Estimated by a model fitted to DFT

{"compound": "Fm-3m Ag(100) on Pnma NiGe(001)", "method": "ML-r2SCAN+rVV10", "ideal work of separation (W_sep) [J/m2]": 2.06}
{"compound": "I-42m V3S(110) on Pm-3n Mo3Ge(100)", "method": "ML-r2SCAN+rVV10", "ideal work of separation (W_sep) [J/m2]": 3.78}
{"compound": "cubic SrPd2(100)/orthorhombic CaCl2(010) stack", "method": "ML-r2SCAN+rVV10", "remark": "this method failed a lab check: work of separation", "ideal work of separation (W_sep) [J/m2]": 0.59}
{"compound": "Fd-3m MgCu2(111) on I-42d CuBS2(103)", "method": "ML-r2SCAN+rVV10", "remark": "this method failed a lab check: work of separation", "ideal work of separation (W_sep) [J/m2]": 1.49}
{"compound": "orthorhombic ScGe(111)/hexagonal Tc(10-11) stack", "method": "ML-r2SCAN+rVV10", "ideal work of separation (W_sep) [J/m2]": 4.16}
{"compound": "trigonal SrMg2Bi2(10-11)/orthorhombic KAs(001) stack", "method": "ML-r2SCAN+rVV10", "ideal work of separation (W_sep) [J/m2]": 0.45}
{"compound": "hexagonal C(0001)/cubic TmAu(100) stack", "method": "ML-r2SCAN+rVV10", "ideal work of separation (W_sep) [J/m2]": 1.43}
{"compound": "interface between Ca(001) and C54-structured TiSi2(111)", "method": "ML-r2SCAN+rVV10", "remark": "this method has passed no lab check, and failed one on pairs that react", "separation work [J/m2]": 1.99}
{"compound": "cubic TiC(100)/orthorhombic BaPd(010) stack", "method": "ML-r2SCAN+rVV10", "ideal work of separation (W_sep) [J/m2]": 1.05}
{"compound": "hexagonal LaBr3(10-10)/monoclinic Ga2O3(100) stack", "method": "ML-r2SCAN+rVV10", "ideal work of separation (W_sep) [J/m2]": 0.2}
{"compound": "cubic Cu3NbS4(100)/rhombohedral CaCO3(10-14) stack", "method": "ML-r2SCAN+rVV10", "ideal work of separation (W_sep) [J/m2]": 0.64}
{"compound": "I41/amd Sn(100) on P31c Ge3N4(10-10)", "method": "ML-r2SCAN+rVV10", "remark": "this method failed a lab check: work of separation", "ideal work of separation (W_sep) [J/m2]": 1.85}
{"compound": "tetragonal AgTaF6(110)/tetragonal ScVO4(101) stack", "method": "ML-r2SCAN+rVV10", "ideal work of separation (W_sep) [J/m2]": 0.55}
{"compound": "antiperovskite Ti3AlC(100)/L12 ThRh3(111) stack", "method": "ML-r2SCAN+rVV10", "ideal work of separation (W_sep) [J/m2]": 3.8}
{"compound": "P4/mbm Nb3Si2(111) on C2/m Pt3Si(11-1)", "method": "ML-r2SCAN+rVV10", "ideal work of separation (W_sep) [J/m2]": 4.23}
{"compound": "interface between Y(0001) and MgTiO3(0001)", "method": "ML-r2SCAN+rVV10", "remark": "this method failed a lab check: a work of adhesion's change between two substrates", "separation work [J/m2]": 2.31}